# A fitted model's guesses for known or invented materials (not simulated directly)

[ML-r2SCAN+rVV10] MgAgGa3Sb4 in P-43m: predicted band gap = 0.00 eV
[ML-r2SCAN meta-GGA] Ca7MgMo8O32 in I-4: effective mass of electrons = 4.9 m0
[ML-r2SCAN+rVV10] glassy Sn0.41Si0.35Al0.24O1.88 (remark: a learned potential made the glass): dens. = 4.26 g/cm³
[an ML model of a dielectric-dependent hybrid + SOC] YGaxSc1−xO3 (x = 0.25)–calcium stannate heterointerface on a (001) SrTiO3 substrate (remark: this method failed a lab check): VBM of YGa0.25Sc0.75O3 relative to CaSnO3 = 0.82 eV